Machine-learning estimates for real and hypothetical materials (not calculations)

compound, space group, system, functional, remark, result
N2 O1 Zr2, I4/mmm, V_{N} defect, ML-HSE06 hybrid DFT, further charges may be stable, transition level ε(+/0) measured from the VBM 2.69 eV
Ba1 Ga2 Nb2 O12 Sr3, P4₂/mcm, -, "ML-HSE06, on the structure from r2SCANh", -, optical dielectric constant ε∞ calculated with HSE06 4.26
"BaSrTi₂O₆(100) [perovskite (110)]/cubic C(111) stack, fit 4", -, -, ML-r2SCAN+rVV10 with HSE06 band edges, -, valence band offset of BaSrTi₂O₆ with respect to C -1.38 eV
Y5Mg4Ru4, I4/mmm, (116) surface, ML-r2SCAN meta-GGA, -, workfunction 3.29 eV
Mn2 O9 W2, Pmmn, -, "ML-r2SCAN, without spin-orbit coupling, over all directions", -, electron effective mass 1.82 m_0
Cu1 Li5 S3, C2/c, -, ML-r2SCAN meta-GGA, -, high-frequency dielectric constant ε∞ (r2SCAN) 4.42
In2 S8 Zn5, P3m1, at 300 K, ML-r2SCAN meta-GGA, -, lattice thermal conductivity without isotope scattering 6.1 W/m-K
Ce1 Cu2 Ge2(112) slab, I4/mmm, -, ML-r2SCAN meta-GGA, -, DFT-r2SCAN adsorption energy of atomic hydrogen -0.28 eV
Ba5 F36 Ge1 K5 Li5 Mn6 Rb2, Cm, -, ML-HSE06 hybrid DFT, -, estimated bandgap energy 4.81 eV
Ag6 S8 W1 Zr1, F4̄3m, -, ML-r2SCAN meta-GGA, -, hole mass 0.92 m_0
amorphous La51Nb39Ba10 oxide, -, -, ML-r2SCAN meta-GGA, a learned potential made the glass, zero-frequency dielectric constant 21.3
Ga4 Ir1 Os3 Pd1 Pt3 Sc4, P4mm, -, ML-r2SCAN meta-GGA, -, estimated bandgap energy 0.00 eV